non-crystalline Al-Zr-Si-O (cation ratio Al:Zr:Si = 52:29:19) | ML-r2SCAN (remark: a learned potential made the glass) | low-frequency dielectric constant 11.1
Al2OSe2 in C2/m, at 300 K | ML-r2SCAN | κ_L (isotopically pure) 10.3 W/(m·K)